Neural-network predictions for possibly hypothetical materials (not first-principles results).

| Crystal | Functional | Remark | Work of separation W_sep [J/m^2] |
|---|---|---|---|
| cubic FeCo(110) on top of cubic silver(110) | ML-r²SCAN+rVV10 | this method failed a lab check | 2.73 |
| tetragonal Pd4Se(100) on top of cubic carbon(111) | ML-r²SCAN+rVV10 | this method failed a lab check | 4.44 |
| hexagonal tantalum digermanide (0001) on top of rhombohedral RbYS2(11-20) | ML-r²SCAN+rVV10 | this method failed a lab check | 0.96 |
| cubic lithium(111) on top of cubic LaZn(110) | ML-r²SCAN+rVV10 | this method failed a lab check | 1.29 |
| Fm-3m ZrN(100) on P-3m1 Nd2O3(0001) | ML-r²SCAN+rVV10 | this method failed a lab check | 1.40 |
| cubic Pd13Te3(110) on top of cubic nickel disilicide (111) | ML-r²SCAN+rVV10 | this method failed a lab check | 3.19 |
| cubic HfW2(110) on top of trigonal calcium metaantimonate (10-11) | ML-r²SCAN+rVV10 | this method failed a lab check | 4.30 |
| tetragonal hafnium silicate (100) on top of monoclinic molybdenum dioxide (10-1), coincidence cell 2 | ML-r²SCAN+rVV10 | this method failed a lab check | 1.61 |
| P4/nmm WO3(001) on P-4m2 AlGdP2(100) [zincblende (110)] | ML-r²SCAN+rVV10 | this method failed a lab check | 1.35 |
| tetragonal AlInP2(112) [zincblende (110)] on top of hexagonal boron nitride (0001) | ML-r²SCAN+rVV10 | this method failed a lab check | 0.25 |
| tetragonal copper cadmium germanium selenide (001) on top of monoclinic hafnium trisulfide (001) | ML-r²SCAN+rVV10 | this method failed a lab check | 0.35 |
| cubic V3Ge(100) on top of cubic ScAuSn(110) | ML-r²SCAN+rVV10 | this method failed a lab check | 2.89 |
| Im-3m V(110) on P4/nmm WO3(001) | ML-r²SCAN+rVV10 | this method failed a lab check | 3.14 |
| Fm-3m Co2FeAl(110) on Pm-3m RbAu(110) | ML-r²SCAN+rVV10 | this method failed a lab check | 1.39 |
| rhombohedral indium monoselenide (0001) on top of hexagonal copper scandium oxide (10-10) | ML-r²SCAN+rVV10 | this method failed a lab check | 0.34 |
| cubic calcium telluride (100) on top of cubic silver chloride (100) | ML-r²SCAN+rVV10 | this method failed a lab check | 0.80 |